Estimated by a model fitted to DFT

Fm-3m LaH2(111) on Pm-3m YPt3(100) by ML-estimated r2SCAN+rVV10 => work of separation 3.46 J/m²
NiAs(10-11) with a Pb(111) overlayer by ML-estimated r2SCAN+rVV10 => work of separation 1.73 J/m²
Fddd TiGe2(010) on R-3m RbNdS2(0001) by ML-estimated r2SCAN+rVV10 (remark: this method failed a lab check: work of separation) => work of separation 0.32 J/m²
interface between V(110) and tungsten carbide-type MoC(10−11) by ML-estimated r2SCAN+rVV10 (remark: this method has passed no lab check, and failed one on pairs that react) => work of separation 5.15 J/m²
LaB6(111) with a Ti3AlN(100) overlayer by ML-estimated r2SCAN+rVV10 => work of separation 2.15 J/m²
orthorhombic BaTiO3(010) with a Sb2Se3(101) overlayer by ML-estimated r2SCAN+rVV10 => work of separation 0.52 J/m²
TmMg(110) with a SrPd2(100) overlayer by ML-estimated r2SCAN+rVV10 => work of separation 2.75 J/m²
interface between Pt3Sn(111) and rock salt-type SrO(001) by ML-estimated r2SCAN+rVV10 (remark: this method failed a lab check: a work of adhesion's change between two substrates) => work of separation 1.05 J/m²